## Ga27In9Si3B (space group I-4)
ML-r2SCAN results
bulk modulus B: 60 GPa

## Mg3Co7Ni3Pt10 (space group C2/c)
ML-HSE06 results
estimated electronic band gap: 0.00 eV

## amorphous Al26.9Si15.5Hf3.2O8.2N46.3
ML-r2SCAN+rVV10 results
remark: a learned potential made the glass
modulus of elasticity: 225 GPa

## Sn3CoAlMg30O35 (space group P4/mmm)
ML-r2SCAN+U results
conduction-band effective mass: 1.56 m₀

## amorphous Si24.3Al5.6La5.3O64.9
ML-r2SCAN results
remark: a learned potential made the glass
estimated electronic gap counting tail states: 4.40 eV

## P63mc InN(10-10) on P2/c ScTaO4(010)
ML-r2SCAN+rVV10 results
remark: this method failed a lab check
separation work: 1.23 J/m2

## MgSiAs2 (magnesium silicon arsenide) (space group Pna2_1)
ML-r2SCAN results
estimated electronic band gap: 1.82 eV

## Y6Hf3N10 (space group C2/m)
ML-r2SCAN results
bulk modulus B: 178 GPa

## amorphous Al87Ti13 oxynitride with 40% N
ML-HSE06 results
remark: a learned potential made the glass
estimated electronic gap counting tail states: 3.27 eV

## Cs3Li9Po4H4O16 (space group P21/m)
ML-r2SCAN+rVV10 results
hole effective mass m_p*: 5.4 m₀

## Sr3O6S (space group I4_1/amd), calculated at 300 K
ML-r2SCAN results
lattice thermal conductivity κ_l in the absence of isotopic disorder: 1.61 W/(m K)

## O14H15Sb3 (space group Cc)
ML-r2SCAN+rVV10 results
hole effective mass m_p*: 13.6 m₀